orthorhombic Bi$_{2}$GeO$_{5}$(110)/hexagonal CrSi$_{2}$(10$\bar{1}$0) interface by ML-r²SCAN+rVV10 with HSE06 band edges → valence band discontinuity ΔE$_{v}$ (positive if higher in the film) -2.8 eV
NiRu on amorphous SiO2 by ML-r2SCAN (remark: a learned potential made the glass; this method failed a lab check) → effective work function of the metal on the dielectric 4.4 eV
Ag3 Al1 In2 Se6 (I$\bar{4}$) by ML-r2SCAN (remark: without LO-TO splitting) → highest optical phonon frequency at Γ 342 cm⁻¹
cubic Cs$_{2}$TeCl$_{6}$(110)/cubic GaAs(110) by ML-r²SCAN+rVV10 (remark: this method failed a lab check) → work of interfacial separation 0.3 J m-2
Ga1 H2 K1 (Cmcm) by ML-HSE06 → high-frequency dielectric constant ε$_{∞}$ 4.9
Pt$_{3}$Sn/InGaAs$_{2}$(001) interface by ML-r2SCAN → areal energy density of the interface 0.4 J m-2
ZnPtTeO6 (P42nm) by ML-HSE06, on the structure from r²SCAN → high-frequency dielectric constant ε$_{∞}$ 5.2
V2RuRh6 (P321) by ML-r2SCAN → predicted energy gap 0.0 eV
Tl(0001)/Hf-terminated SrHfO$_{3}$(101) (orthorhombic perovskite structure) interface by ML-r²SCAN+rVV10 with HSE06 band edges → φ$_{Bn}$ 2.4 eV
trigonal NiTe$_{2}$(0001)/Cu3Au-type NbIr$_{3}$(111) by ML-r²SCAN+rVV10 (remark: this method failed a lab check) → work of interfacial separation 2.3 J m-2
rhombohedral RbSmS$_{2}$(10$\bar{1}$1)/tetragonal Ba$_{3}$In$_{2}$O$_{6}$(001) interface by ML-r²SCAN+rVV10 with HSE06 band edges (remark: 4f levels left out) → valence band discontinuity ΔE$_{v}$ (positive if higher in the film) 0.2 eV
(110)-oriented Ag4 S7 Te1 Ti4 surface (P4/nmm) by ML-r²SCAN+rVV10 → vacuum work function 4.6 eV
Rh(001) on IrO2(110) (rutile structure) by ML-r²SCAN+rVV10 (remark: this method failed a lab check) → work of separation (WoS) 2.9 J m-2
PbZr$_{x}$Ge$_{1-x}$O$_{3}$ (x = 0.75)/Ba$_{x}$Pb$_{1-x}$TiO$_{3}$ (x = 0.5) on a (001) Ba$_{0.5}$Sr$_{0.5}$ZrO$_{3}$ substrate by an ML model of a dielectric-dependent hybrid + spin-orbit coupling (remark: this method failed a lab check) → conduction band discontinuity ΔE$_{c}$ (positive if higher in the second layer) -0.9 eV
Ge2 Se3 Sn1 Te3 (P1) by ML-r²SCAN+rVV10 → CBM effective mass 0.5 m0
tetragonal Zr$_{3}$GeO$_{8}$(001)/cubic GaAs(110) interface by ML-r²SCAN+rVV10 with HSE06 band edges → valence band discontinuity ΔE$_{v}$ (positive if higher in the film) -3.8 eV
O12 Sn1 Sr4 Zr3 (P$\bar{1}$), C on the O site (C$_\text{O}$) by ML-r²SCAN with HSE06 band edges (remark: further charges may be stable) → (1-/0) thermodynamic transition level above the valence band edge 3.2 eV
amorphous As58Sb7S35 by an ML model of a learned potential → density 3.8 g/cm³
tetragonal YSi$_{2}$(001)/tetragonal BaSrTi$_{2}$O$_{6}$(110) [perovskite (100)] Schottky contact by ML-r²SCAN+rVV10 with HSE06 band edges (remark: this method failed a lab check) → φ$_{Bn}$ 0.2 eV
Hf4 N5 Na1 (P$\bar{1}$) by ML-r2SCAN → predicted energy gap 0.0 eV
MgPd/ZnO(000$\bar{1}$) interface by ML-r2SCAN → areal energy density of the interface -0.9 J m-2
CoSi$_{2}$(111)/1L GaSe contact by ML-r²SCAN+rVV10 with HSE06 band edges (remark: this method failed a lab check) → φ$_{Bn}$ 1.8 eV
Cu1 K1 Sb1 (C2/m) by an ML model of the bands' velocities (r²SCAN, with PBEsol's spin-orbit correction) → unscreened plasma frequency ω$_{p}$ from the r²SCAN functional 3.4 eV
Ag1 Al1 S1 Se1 (Cc), Sr on the Ag site (Sr$_\text{Ag}$) by ML-HSE06 (remark: further charges may be stable) → (0/1+) thermodynamic transition level above the valence band edge 2.7 eV
monolayer MoSSe (Se side down) on HfSiS by ML-r²SCAN+rVV10 with HSE06 band edges (remark: this method failed a lab check) → φ$_{Bn}$ 1.2 eV
As32 Be16 Ge15 Zr1 (P$\bar{4}$) by ML-r²SCANh → high-frequency dielectric constant ε$_{∞}$ 11
Sc(0001) on LiTaO3(10−10) (lithium niobate structure) by ML-r²SCAN+rVV10 with HSE06 band edges → φ$_{Bn}$ 0.6 eV
Al4Mo2O9 (P-3c1) by ML-HSE06 → high-frequency dielectric constant ε$_{∞}$ 4.0
In(101)/1L SnS$_{2}$ contact by ML-r²SCAN+rVV10 with HSE06 band edges (remark: this method failed a lab check) → φ$_{Bn}$ 0.2 eV
LiGdS2 (R-3m) by ML-r2SCAN → E$_{form}$ -2.1 eV atom⁻¹
O7 Ru2 Si1 (C2/c), silicon–ruthenium anti-site defect pair, charge: 0 by ML-r²SCAN+rVV10 → ΔE for site exchange of a nearby atom pair 1.7 eV
ScCu/BeTe(110) interface by ML-r²SCAN with HSE06 band edges (remark: this method failed a lab check) → φ$_{Bn}$ 1.2 eV